Estimates for ideal, clean interfaces

We ran ML-predicted r2SCAN+rVV10 on hexagonal MoS₂(0001) covered by ferroelectric orthorhombic HfO₂(110) and found that its work of separation is 0.54 J/m².
When Ti₃InN(110) covered by Ac(110) is calculated with ML-predicted r2SCAN+rVV10, the work of separation is 2.64 J/m².